Estimates for ideal, clean interfaces

estimated r2SCAN+rVV10 run on hexagonal Tc(0001)/rhombohedral IrF3(01-12) interface (remark: this method failed a lab check: work of separation) finished: separation work = 2.3 J m⁻²
estimated r2SCAN+rVV10 run on BaO-terminated BaTiO3(001) covered by V(110) (remark: this method failed a lab check: a work of adhesion's change between two substrates) finished: ideal work of separation (W_sep) = 1.2 J m⁻²
estimated r2SCAN+rVV10 run on orthorhombic Ta3N5(001)/monoclinic PbTi3O7(100) interface finished: separation work = 1.6 J m⁻²
estimated r2SCAN+rVV10 run on oP10-CrB4(001)/L10 NbIr(101) interface finished: separation work = 5 J m⁻²
estimated r2SCAN+rVV10 run on cubic CoGa(111)/orthorhombic PtF4(010) interface (remark: this method failed a lab check: work of separation) finished: separation work = 3.1 J m⁻²
estimated r2SCAN+rVV10 run on cubic ThN(100)/orthorhombic SrNbO3(010) interface finished: separation work = 2.3 J m⁻²
estimated r2SCAN+rVV10 run on hexagonal Zr(0001)/cubic Ca(110) interface finished: separation work = 1.7 J m⁻²
estimated r2SCAN+rVV10 run on Fe(110) on Nb2O5(111) (B-type pentoxide structure) (remark: this method failed a lab check: a work of adhesion's change between two substrates) finished: ideal work of separation (W_sep) = 1.6 J m⁻²
estimated r2SCAN+rVV10 run on tetragonal TaO2(110)/fcc Pd(111) interface finished: separation work = 2.1 J m⁻²
estimated r2SCAN+rVV10 run on orthorhombic Ti6Ge5(010)/tetragonal TiGa3(112) interface finished: separation work = 2.7 J m⁻²
estimated r2SCAN+rVV10 run on fcc Co(111)/rhombohedral RbPrSe2(10-11) interface (remark: this method failed a lab check: work of separation) finished: separation work = 1 J m⁻²
estimated r2SCAN+rVV10 run on Im-3m Cr(100) on Pm-3m RbGeI3(100) (remark: this method failed a lab check: work of separation) finished: separation work = 1.2 J m⁻²